Compound  Space group  Functional  Birefringence at 589 nm
triclinic C13H12ClNO2  P-1, No. 2  ML-r²SCAN+rVV10 shifted to the HSE06 gap  0.51
tetragonal CaTe2O5  I4/mmm, No. 139  ML-r²SCAN shifted to the HSE06 gap  0.25
monoclinic Na3UBr2Cl6  C2/m, No. 12  ML-r²SCAN+U shifted to the HSE06 gap  0.050
triclinic BaH16C12N6O6  P-1, No. 2  ML-r²SCAN+rVV10 shifted to the HSE06 gap  0.37
trigonal CsRb3Au6Se5  P31m, No. 157  ML-r²SCAN+rVV10 shifted to the HSE06 gap  0.27
orthorhombic Al5BiP4  Cmc2_1, No. 36  ML-r²SCAN+rVV10 shifted to the HSE06 gap  0.082
orthorhombic Be2Ga2SnO7  Cmc2_1, No. 36  ML-r²SCAN shifted to the HSE06 gap  0.035
tetragonal Ga2AlSb3  I-4m2, No. 119  ML-r²SCAN shifted to the HSE06 gap  0.0191
triclinic Ba4YTe7PbAu  P1, No. 1  ML-r²SCAN+rVV10 shifted to the HSE06 gap  0.26
trigonal RbNa(BH4)2  P3m1, No. 156  ML-r²SCAN shifted to the HSE06 gap  0.0042
SrPr4Ag4Hg3Se12  P21/m  ML-r²SCAN+rVV10 shifted to the HSE06 gap  0.212
orthorhombic Ag2SbAlS4  Pmn2_1, No. 31  ML-r²SCAN shifted to the HSE06 gap  0.53
rhombohedral PtSi2As4  R3, No. 146  ML-r²SCAN+rVV10 shifted to the HSE06 gap  0.35
triclinic NaSr6O6F  P1, No. 1  ML-r²SCAN shifted to the HSE06 gap  0.0032
triclinic P4O7S  P-1, No. 2  ML-r²SCAN+rVV10 shifted to the HSE06 gap  0.172
monoclinic TlRbO(SeO4)  C2/c, No. 15  ML-r²SCAN shifted to the HSE06 gap  0.115
orthorhombic Sc2RuH4  Cmcm, No. 63  ML-r²SCAN shifted to the HSE06 gap  0.58
tetragonal Sr3HfO5  I4/mcm, No. 140  ML-r²SCAN+rVV10 shifted to the HSE06 gap  0.0167
tetragonal Cs3RbTe2  P-4m2, No. 115  ML-r²SCAN+rVV10 shifted to the HSE06 gap  0.0031
tetragonal Ba8Sb5Cl  I-4, No. 82  ML-r²SCAN+rVV10 shifted to the HSE06 gap  0.220
monoclinic CrGe2F6  C2/c, No. 15  ML-r²SCAN+U shifted to the HSE06 gap  0.044
RbPb2Pa5O15  Pc  ML-r²SCAN shifted to the HSE06 gap with spin–orbit coupling  0.043
triclinic C21H14O2S  P1, No. 1  ML-r²SCAN+rVV10 shifted to the HSE06 gap  0.59
CsTaO3  Pmna  ML-r²SCAN shifted to the HSE06 gap  0.055